Surrogate-model predictions

Calculations on Ti (10-11)/WP2 (010) with ML-predicted r2SCAN+rVV10 yield an ideal work of separation (W_sep) of 4.82 J m-2.